# Values estimated by a neural network for known or invented materials (not first-principles results)

Formula	Symmetry	Theory	Predicted band gap [eV]
tetragonal Ra2V3B6As3O26	P-4, #81	ML-DFT-r2SCAN	3.0